Machine-learning estimates for materials that may not exist.

orthorhombic PdZrSi [Pnma], Pd(i) migration, path: the easiest by ML-r²SCAN on a learned potential's paths -> migration barrier 1.02 eV
trigonal CeNa2N2(10-12) surface [P-3m1] by ML-DFT (r2SCAN) -> VBM depth below vacuum 2.50 eV